Neural-network predictions for possibly hypothetical materials (not simulated directly)

[ML-r²SCAN+rVV10 with HSE06 band edges] Si3As (C2/m), As vacancy, in the growth that favours it most (remark: further charges may be stable): formation energy with the Fermi level at midgap = 2.9 eV
[ML-r²SCAN with HSE06 band edges] Ge(SeO3)2 (P21/c), F_O, at the chemical potential limit most favorable to the defect (remark: further charges may be stable): formation energy with the Fermi level at midgap = 1.1 eV
[ML-r²SCAN+rVV10 with HSE06 band edges] KNb2TlTe2O2F4 (P31m), O on F's site, in the growth that favours it most (remark: further charges may be stable): formation energy with the Fermi level at midgap = 0.4 eV
[ML-r²SCAN+rVV10 with HSE06 band edges] BaLaAuSeS2 (Cmcm), H_i, at the chemical potential limit most favorable to the defect (remark: further charges may be stable): formation energy with the Fermi level at midgap = 1.7 eV
[ML-r²SCAN with HSE06 band edges] Ag2MgSiSe3S (Cm), F_Se, at the chemical potential limit most favorable to the defect (remark: further charges may be stable): formation energy with the Fermi level at midgap = 1.7 eV
[ML-r²SCAN+rVV10 with HSE06 band edges] Bi2S3 (C2/m), S_i, at the chemical potential limit most favorable to the defect (remark: further charges may be stable): formation energy with the Fermi level at midgap = 0.8 eV
[ML-r²SCAN with HSE06 band edges] Sr2PO3N (Pnma), Y on Sr's site, in the growth that favours it most (remark: further charges may be stable): formation energy with the Fermi level at midgap = 0.6 eV
[an ML model of the study of a defect (r²SCAN+rVV10, against HSE06's band edges)] Ag2HgSiTe2Se2 (C2), interstitial Cl (remark: further charges may be stable): defect formation energy for a midgap Fermi level, minimized over the allowed atomic chemical potentials = 1.6 eV
[ML-r²SCAN with HSE06 band edges] MgPbO3 (Cmcm), O_i, at the chemical potential limit most favorable to the defect (remark: further charges may be stable): formation energy with the Fermi level at midgap = 2.0 eV
[an ML model of the study of a defect (r²SCAN, against HSE06's band edges)] ordered Ti0.75Hf0.25O2 (Immm), Cl_O (remark: further charges may be stable): defect formation energy for a midgap Fermi level, minimized over the allowed atomic chemical potentials = 0.8 eV
[ML-r²SCAN with HSE06 band edges] BaMg3(CO3)4 (R32), Li_Mg, at the chemical potential limit most favorable to the defect (remark: further charges may be stable): formation energy with the Fermi level at midgap = -0.8 eV
[an ML model of the study of a defect (r²SCAN, against HSE06's band edges)] alpha-Ge3N4, Sb_Ge (remark: further charges may be stable): defect formation energy for a midgap Fermi level, minimized over the allowed atomic chemical potentials = 2.3 eV